Estimates for ideal, clean interfaces

With ML-estimated r2SCAN+rVV10, we obtain for Im-3m W(110) on P63/mmc Zr(10-10) an interfacial work of separation of 4.9 J m-2.